# Estimates from a network trained on simulations for possibly hypothetical materials (not simulated directly)

Calculations on the AlGaN (Al fraction 0.875)/In0.25Al0.5Ga0.25N heterojunction, strained to ZnO (10−10) with ML-HSE06 with spin–orbit coupling (remark: this method failed a lab check) yield a barrier height for electrons going from Al0.875Ga0.125N to In0.25Al0.5Ga0.25N of -1.0 eV.